Estimated by a model fitted to DFT

## Pm-3m CoGa(110) grown on Cmcm NiB(010)
surrogate r2SCAN+rVV10 results
interface separation energy: 3.1 J/m2

## P4_2/mnm RuO2(100) grown on F-43m BeTe(110)
surrogate r2SCAN+rVV10 results
remark: this method failed a lab check: work of separation
interface separation energy: 1.63 J/m2

## P6_3/mmc Ti2GaN(0001) grown on Fm-3m Li2S(111)
surrogate r2SCAN+rVV10 results
remark: this method failed a lab check: work of separation
interface separation energy: 1.04 J/m2

## P63/mmc Tc(10-11) on P63/mmc Co(10-10)
surrogate r2SCAN+rVV10 results
interface separation energy: 4.99 J/m2

## Pm-3m MgPd(110) grown on R-3m Bi(01-12)
surrogate r2SCAN+rVV10 results
interface separation energy: 1.44 J/m2

## P63/mmc Sr(10-11) on P63/mmc Os(10-11)
surrogate r2SCAN+rVV10 results
interface separation energy: 2.56 J/m2

## P2_1/c MoO2(100) grown on P-6m2 GaSe(0001)
surrogate r2SCAN+rVV10 results
remark: this method failed a lab check: work of separation
interface separation energy: 0.34 J/m2

## Fm-3m Pt(100) grown on R-3m RbYS2(0001)
surrogate r2SCAN+rVV10 results
remark: this method failed a lab check: work of separation
interface separation energy: 0.48 J/m2